Within ML-r²SCAN+U, BiMnO₆Ra₂ [P1] (at 300 K) is found to have a median speed (heat carriers) of 2.06 km/s.